According to ML-r²SCAN, Li11SiAs5 (Cm) has an estimated band gap Eg of 0.81 eV.

According to ML-r²SCAN, Fe7Si2 (P-3m1) has an estimated band gap Eg of 0.00 eV.